Within an ML model of the study of a defect (r²SCAN, against HSE06's band edges, with one trapped carrier's self-interaction removed), V on Bi's site in Ba2Bi2O5 (space group P21/c) (remark: further charges may be stable) is found to have an energy of formation of the defect with the Fermi energy at the gap centre, in the growth limit that favours it of 1.2 eV. F replacing O (F_O) in Bi2 O3 (space group Pccn, No. 56) (in the growth that favours it most) was studied in ML-r²SCAN with HSE06 band edges (remark: further charges may be stable), where its ΔH_f (E_F = E_VBM + E_g/2) equals -0.4 eV.